{"compound": "Ba1 Mo1 O8 Sr4", "space_group": "C2/m, #12", "method": "ML-r²SCAN+U", "second-order elastic constant C66 [GPa]": 34.3}
{"compound": "Mn1 O6 Os1 Pt1", "space_group": "P3̄1c, #163", "method": "ML-DFT (r2SCAN)", "transport spin polarization [%]": 100}